Surrogate-model predictions

Calculations on Pt(100) (Fm-3m) deposited on Cu2MgSiS4(010) (Pmn21) with surrogate r2SCAN+rVV10 (remark: this method failed a lab check: work of separation) yield a work of separation W_sep of 1.6 J/m^2.

With surrogate r2SCAN+rVV10, we obtain for Cu2S(101) (P43212) deposited on SnO(001) (P4/nmm) a work of separation W_sep of 0.6 J/m^2.

Calculations on Fe(100) (Im-3m) deposited on WSe2(0001) (P63/mmc) with surrogate r2SCAN+rVV10 (remark: this method failed a lab check: work of separation) yield a work of separation W_sep of 1.2 J/m^2.

Calculations on Pd(001) on top of Nb-ended Nb2AlC(0001) with surrogate r2SCAN+rVV10 (remark: this method has passed no lab check, and failed one on pairs that react) yield a work of separation W_sep of 5.7 J/m^2.

With surrogate r2SCAN+rVV10, we obtain for ZrPtGe(100) (Pnma) deposited on ZrSi2(021) (Cmcm) a work of separation W_sep of 3.1 J/m^2.

Calculations on Hf(10-11) (P63/mmc) deposited on LaOS(201) (Cmce) with surrogate r2SCAN+rVV10 (remark: this method failed a lab check: work of separation) yield a work of separation W_sep of 3 J/m^2.

With surrogate r2SCAN+rVV10, we obtain for Pd3Sn(110) (Pm-3m) deposited on SrAg5(0001) (P6/mmm) a work of separation W_sep of 2.7 J/m^2.

With surrogate r2SCAN+rVV10, we obtain for NbGa3(101) (I4/mmm) deposited on Mo2C(010) (Pbcn) a work of separation W_sep of 4.1 J/m^2.

With surrogate r2SCAN+rVV10, we obtain for Mo2B(101) (I4/mcm) deposited on FeSn(10-10) (P6/mmm) a work of separation W_sep of 3.3 J/m^2.

With surrogate r2SCAN+rVV10, we obtain for ThRh3(111) (Pm-3m) deposited on Re(0001) (P63/mmc) a work of separation W_sep of 4.3 J/m^2.

With surrogate r2SCAN+rVV10, we obtain for W(110) on top of Ca-ended CaSnO3(010) (remark: this method failed a lab check: a work of adhesion's change between two substrates) a work of separation W_sep of 1.6 J/m^2.

Calculations on ThN(100) (Fm-3m) deposited on HfO2(111) (Fm-3m) with surrogate r2SCAN+rVV10 (remark: this method failed a lab check: work of separation) yield a work of separation W_sep of 1.5 J/m^2.

With surrogate r2SCAN+rVV10, we obtain for CoAl(110) on Sr-ended SrHfO3(101) (orthorhombic perovskite structure) (remark: this method failed a lab check: a work of adhesion's change between two substrates) a work of separation W_sep of 1.2 J/m^2.

Calculations on V(110) (Im-3m) deposited on Pb2ZrTiO6(100) (I4mm) [perovskite (110)] with surrogate r2SCAN+rVV10 (remark: this method failed a lab check: work of separation) yield a work of separation W_sep of 3.2 J/m^2.

With surrogate r2SCAN+rVV10, we obtain for Ag(100) (Fm-3m) deposited on Sr3SnO(100) (Pm-3m) a work of separation W_sep of 1.4 J/m^2.

With surrogate r2SCAN+rVV10, we obtain for Fm-3m Pd(100) on Pmmn RuB2(110) a work of separation W_sep of 4.4 J/m^2.